# Output of a DFT surrogate for materials that may not exist

With ML-r2SCAN+rVV10, we obtain for F-43m GaSb(110) on Immm Na2PtO2(001) (remark: this method failed a lab check) a work of separation of 0.36 J m-2. With ML-r²SCAN, we obtain for Zr3As2S in I4/mmm a K0 of 124 GPa.